Estimated by a model fitted to DFT

Compound & Functional & Work of separation [J/m²] \\
\hline
P6/mmm NbAu$_2$(10$\bar{1}$0) deposited on P6$_3$/mmc Mg(10$\bar{1}$0) & surrogate r2SCAN+rVV10 & 2.7 \\